Estimated by a model fitted to DFT

| crystal | functional | remark | work of separation [J/m²] |
|---|---|---|---|
| Tl(0001)–Ni2B(112) (CuAl2 structure) interface | surrogate r²SCAN+rVV10 | this method has passed no lab check, and failed one on pairs that react | 2.02 |
| C2221 Y3TaO7(110) on Pmn21 Cu2CdGeS4(010) | surrogate r²SCAN+rVV10 | - | 1.02 |
| orthorhombic Ni2Si(100)/tetragonal BaO2(110) | surrogate r²SCAN+rVV10 | this method failed a lab check: work of separation | 1.23 |
| cubic YMg(110)/cubic CaF2(110) | surrogate r²SCAN+rVV10 | this method failed a lab check: work of separation | 1.09 |
| cubic LaPt2(111)/trigonal Tm2O2S(0001) | surrogate r²SCAN+rVV10 | this method failed a lab check: work of separation | 1.67 |
| tetragonal TiAl(001)/hexagonal ScTe(10-13) | surrogate r²SCAN+rVV10 | - | 2.82 |
| cubic InTe(100)/SiO2(001) (P41212) | surrogate r²SCAN+rVV10 | this method failed a lab check: work of separation | 0.95 |
| Pd(111)–HfGeO4(112) (scheelite structure) interface | surrogate r²SCAN+rVV10 | this method failed a lab check: a work of adhesion's change between two substrates | 1.6 |
| I-4 ZnGa2Se4(100) on Fd-3m MgIn2S4(100) | surrogate r²SCAN+rVV10 | - | 0.39 |
| P-31c Ti3O(10-10) on I-42m V3S(101) | surrogate r²SCAN+rVV10 | - | 3.87 |
| Fm-3m Pt(111) on I4/mmm NbPd3(101) | surrogate r²SCAN+rVV10 | - | 5.67 |
| cubic CoSi(110)/hexagonal Tm(0001) | surrogate r²SCAN+rVV10 | - | 3.85 |
| Ir(001)–PtCoO2(11−20) (delafossite structure) interface | surrogate r²SCAN+rVV10 | this method has passed no lab check, and failed one on pairs that react | 3.06 |
| cubic YNi2(100)/orthorhombic LaRh(010) | surrogate r²SCAN+rVV10 | - | 2.16 |
| orthorhombic ZrGe2(010)/tetragonal Cu2ZnGeS4(001) | surrogate r²SCAN+rVV10 | this method failed a lab check: work of separation | 1.63 |
| P-3m1 SrMg2As2(0001) on I41/amd BaCu2O2(100) | surrogate r²SCAN+rVV10 | - | 1.32 |
| cubic BaNbO3(100)/tetragonal ZnIn2Te4(100) | surrogate r²SCAN+rVV10 | this method failed a lab check: work of separation | 0.95 |
| Im-3m Mo(110) on P4/nmm BaHfN2(001) | surrogate r²SCAN+rVV10 | this method failed a lab check: work of separation | 0.89 |
| orthorhombic Gd3GaO6(110)/rhombohedral NaN3(01-12) | surrogate r²SCAN+rVV10 | - | 0.95 |
| cubic SrMg(100)/orthorhombic CaCl2(100) | surrogate r²SCAN+rVV10 | this method failed a lab check: work of separation | 0.38 |
| orthorhombic ScAlN2(100) [wurtzite (11-20)]/orthorhombic Si2N2O(010) | surrogate r²SCAN+rVV10 | - | 1.91 |
| tetragonal Sn(100)/cubic Cs2TeBr6(111) | surrogate r²SCAN+rVV10 | this method failed a lab check: work of separation | 0.29 |
| hexagonal Ti2AlN(10-10)/cubic BaMoO3(100) | surrogate r²SCAN+rVV10 | - | 1.95 |
| cubic LaN(100)/hexagonal BN(0001) | surrogate r²SCAN+rVV10 | - | 0.42 |
| orthorhombic PtGe2(110)/orthorhombic NbB(001) | surrogate r²SCAN+rVV10 | - | 3.09 |
| Mg(0001)–K-terminated KMgF3(001) (cubic perovskite structure) interface | surrogate r²SCAN+rVV10 | this method failed a lab check: a work of adhesion's change between two substrates | 0.24 |
| cubic MgTe2(100)/tetragonal K2PtCl4(001) | surrogate r²SCAN+rVV10 | - | 0.2 |
| cubic ZrN(100)/tetragonal TiSb2(101) | surrogate r²SCAN+rVV10 | - | 1.74 |
| Fd-3m MgAl2O4(100) on I4/mmm XeF2(101) | surrogate r²SCAN+rVV10 | - | 1.68 |
| cubic InTe(100)/orthorhombic ScGe2(010) | surrogate r²SCAN+rVV10 | - | 1.24 |
| trigonal Co2AlSi2(01-11)/cubic LaPt2(111) | surrogate r²SCAN+rVV10 | - | 2.84 |
| trigonal Co2AlSi2(0001)/hexagonal Cd(0001) | surrogate r²SCAN+rVV10 | - | 1.34 |